Surrogate-model predictions

Crystal & Method & Remark & W$_{sep}$ [J/m²] \\
\hline
ZrRu(100) on Ti$_5$Si$_4$(001) & ML-estimated r2SCAN+rVV10 & - & 4.73 \\
Sr$_4$As$_2$O(001) on AlP(100) & ML-estimated r2SCAN+rVV10 & - & 1.44 \\
Li(111) on PrB$_6$(111) & ML-estimated r2SCAN+rVV10 & - & 1.55 \\
P63/mcm Hf5Si3(10-10) on F-43m CdTe(110) & ML-estimated r2SCAN+rVV10 & this method failed a lab check: work of separation & 1.83 \\